A machine-learned model estimated all of the following values to approximate the stated functional; they are not calculations or measurements. Some random noise has been added.

Estimated r2SCAN | the NiSi2/Ge(001) interface with the C_i defect (remark: an idealized interface) | segregation energy per dopant atom | -2.0 eV
With exchange and correlation described by estimated r2SCAN, the segregation energy (final minus initial energy as the dopant leaves the semiconductor interior for the best interface site) for the Au_i defect at the buried interface of ScAl3-covered SiGe(001) (remark: an idealized interface) is -3.1 eV.
Turning to an extra vanadium atom between lattice sites sitting between the VN (rock salt) film and the Si(111) surface (remark: an idealized interface), the estimated r2SCAN interface segregation energy amounts to -2.0 eV.
Result for Sn on a host lattice site at the IrGe/Ge(110) interface (remark: an idealized interface), estimated r2SCAN level, best-site segregation energy: about -0.8 eV.
Question: For an interstitial Co atom at the interface of PtIn2 (relaxed from COD 9009697) on Ge(001) (remark: an idealized interface), what is the minimum segregation energy (interface minus semiconductor interior, at the most favourable site) in estimated r2SCAN? Answer: -1.6 eV.
Modelling interstitial Ti at the junction of Mo3Si (A15) and Si(111) (remark: an idealized interface) with estimated r2SCAN, one finds that the segregation energy (dopant energy at the best interface site minus that inside the semiconductor) is -1.6 eV.
We report the estimated r2SCAN solute segregation energy (energy with the dopant at its preferred interface site less that with it in the semiconductor) for one Sb atom in place of a host Ge atom at the ZrGe2 (C49)/Ge(111) interface (remark: an idealized interface) as -1.28 eV.
Q: What is the estimated r2SCAN dopant segregation energy (best interface site relative to the semiconductor interior, negative if the interface is preferred) for the Bi_Ge substitutional defect at the Ge(001) face beneath a layer of Yb3Si5 (remark: an idealized interface)? A: -1.7 eV.
Based on estimated r2SCAN, the segregation energy (dopant energy at the best interface site minus that inside the semiconductor) for Ga at a site normally held by Ge in the interfacial region of ZrSi2/Ge(110) (remark: an idealized interface) is estimated at -0.05 eV.
Estimated r2SCAN best-site segregation energy for substitutional C in the interfacial region of La/SiGe(001) (remark: an idealized interface): about -1.15 eV.
The table lists the estimated r2SCAN segregation energy per dopant atom for the Ge-on-Si substitution at the plane of contact between amorphous Nb2O5 and Si(001) (remark: an idealized interface; a learned potential made the glass) as 0.01 eV.
At the estimated r2SCAN level, the segregation energy per dopant atom for a single Mg atom replacing Ge placed at the Lu3Si5 (AlB2 type with ordered vacancies)-on-Ge(110) interface (remark: an idealized interface) is about -1.85 eV.
The estimated r2SCAN number for the interfacial segregation energy (energy at the preferred interface site, taking the semiconductor interior as zero) of an interface between Zr (hcp) and Si(111) containing Ga on the Si sublattice (remark: an idealized interface) is about -1.2 eV.
